# Neural-network predictions for possibly hypothetical materials (not first-principles results)

ML-r2SCAN with HSE06 band edges run on zinc oxide (10-10)/HfOs interface (remark: this method failed a lab check) finished: electron barrier height = -0.2 eV
ML-r2SCAN with HSE06 band edges run on β-Ga2O3(001)/TiZn3 interface (remark: this method failed a lab check) finished: electron barrier height = 0.0 eV
ML-r2SCAN with HSE06 band edges run on gallium phosphide (001)/niobium-tin interface (remark: this method failed a lab check) finished: electron barrier height = 1.1 eV
ML-r2SCAN with HSE06 band edges run on silicon(111)/Mo3Ge interface (remark: this method failed a lab check) finished: electron barrier height = 0.5 eV
ML-r2SCAN with HSE06 band edges run on PdSb2 on 6H-SiC(0001) (remark: this method failed a lab check) finished: electron barrier height = 1.2 eV
ML-r2SCAN with HSE06 band edges run on zinc sulfide (001)/dizirconium silicide interface (remark: this method failed a lab check) finished: electron barrier height = 1.0 eV
ML-r2SCAN with HSE06 band edges run on zinc telluride (001)/TaRh3 interface (remark: this method failed a lab check) finished: electron barrier height = 1.4 eV
ML-r2SCAN with HSE06 band edges run on ScB2 on AlGaAs2(001) (remark: this method failed a lab check) finished: electron barrier height = 0.7 eV
ML-r2SCAN with HSE06 band edges run on Ga2AsSb(001)/Hf2Ga interface (remark: this method failed a lab check) finished: electron barrier height = 0.1 eV
ML-r2SCAN with HSE06 band edges run on NbNi3 on H-terminated diamond(001) (remark: this method failed a lab check) finished: electron barrier height = 4.7 eV
ML-r2SCAN with HSE06 band edges run on aluminum nitride (000-1)/europium interface (remark: this method failed a lab check) finished: electron barrier height = 2.7 eV
ML-r2SCAN with HSE06 band edges run on 4H-SiC(000-1)/Zr6FeAl2 interface (remark: this method failed a lab check) finished: electron barrier height = 1.3 eV
ML-r2SCAN with HSE06 band edges run on silicon(111)/TiCo3 interface (remark: this method failed a lab check) finished: electron barrier height = 0.5 eV
ML-r2SCAN with HSE06 band edges run on H-terminated diamond(001)/LaZn4 interface (remark: this method failed a lab check) finished: electron barrier height = 4.2 eV
ML-r2SCAN with HSE06 band edges run on AuAl2 on 6H-SiC(0001) (remark: this method failed a lab check) finished: electron barrier height = 1.3 eV
ML-r2SCAN with HSE06 band edges run on c-BN(001)/ZrRh3 interface (remark: this method failed a lab check) finished: electron barrier height = 3.6 eV